Neither calculated nor measured, every value below is a machine-learned model's estimate of what the named method would find. Some random noise has been added.

The surrogate r2SCAN value of the separation energy per unit area (after relaxation, impurity kept on the side that minimizes the energy) for the Rh(111)/Al2O3(0001) (corundum structure) boundary decorated with H at a dose of 1.2e15 cm^-2 (remark: not checked against measurements) is 0.5 J/m2.
The surrogate r2SCAN functional places the minimum segregation energy (interface minus semiconductor interior, at the most favourable site) for the Li_i defect sitting between the TiCu2Al film and the Si(110) surface (remark: an idealized interface) at -0.9 eV.
If surrogate r2SCAN+rVV10 is used for the Pt(001)/HfO2(-111) (baddeleyite structure) junction incorporating 4.6e14 B atoms per square centimetre (remark: this method failed a lab check: a work of adhesion's change between two substrates), the resulting work of adhesion (energy per area to part the interface into relaxed surfaces, leaving the impurity where the energy is lower) is 1.6 J/m2.
The surrogate HSE06 value of the neutral-state binding energy for the Co-on-Si substitution paired with one H atom in an interstitial position at nearest-neighbour distance in 4H-SiC is 3.59 eV.
The surrogate HSE06 value of the binding energy (energy released when two neutral defects form a neutral pair) for the product of the F interstitial falling into a vacant Si site in SiGe is 1.8 eV.
The surrogate r2SCAN+rVV10 number for the impurity-modified work of separation of the Cu(111)/B-ended aluminium diboride-type MgB2(10-14) boundary decorated with 6.8 C atoms per square nanometre (remark: this method has passed no lab check, and failed one on pairs that react) is about 1.66 J/m².
With exchange and correlation described by surrogate r2SCAN, the solute segregation energy (energy with the dopant at its preferred interface site less that with it in the semiconductor) for S substituting for Si located at the Si(111)/Pt2Ge boundary (remark: an idealized interface) is -1.8 eV.
The table lists the surrogate r2SCAN solute segregation energy (energy with the dopant at its preferred interface site less that with it in the semiconductor) for a single Ga atom replacing Si in the interfacial region of CaGe/SiGe(001) (remark: an idealized interface) as -0.7 eV.
Note that the surrogate HSE06 pairwise binding energy for a single Ti interstitial and an extra Pt atom between lattice sites in adjacent positions in the SiC (F-43m) lattice (remark: all defects neutral) is about 2.5 eV.
For the Cd-on-Si substitution directly beside the In_Si substitutional defect in SiGe, ordered as zinc blende (the real alloy is random), surrogate HSE06 gives the pair dissociation energy (energy needed to split the neutral pair into isolated neutral defects) as about 0.7 eV.
Within surrogate HSE06, the binding energy for interstitial Au next to Sn occupying one In site in InGaZnO4 (remark: all defects neutral) comes to 0.5 eV.
If surrogate HSE06 is used for a substitutional N atom and B at a site normally held by Ge side by side in germanium, the resulting complex binding energy (sum of the two neutral formation energies minus that of the neutral pair) is about 0.6 eV.
What does surrogate HSE06 give for the defect-pair binding energy of substitutional Se on the O site next to W at an interstitial site in ZrSiO4 (I41/amd) (remark: all defects neutral)? about 0.6 eV.
The relaxed separation energy per unit area that surrogate r2SCAN assigns to a film of In(101) on Nb-ended NbB2(0001) (aluminium diboride structure) with a sheet density of 6.7e14 C atoms per cm² at the interface (remark: not checked against measurements) is about 1.99 J/m2.
